Machine-learning estimates, not calculations

3C-SiC, mobile interstitial Cr with charge 0
functional: ML-r2SCAN
energy barrier for diffusion (excluding formation): 3.18 eV